# Predictions of a model fitted to DFT for real and hypothetical materials

[ML-r2SCAN+rVV10] Pa-3 ZnSe2(100) on Pnnm CrB4(100), fit 3 (remark: this method failed a lab check): work of separation per unit area = 2.96 J/m²
[ML-r2SCAN+rVV10] Pbcm PbO(100) on P4/nmm SnO(001) (remark: this method failed a lab check): work of separation per unit area = 0.26 J/m²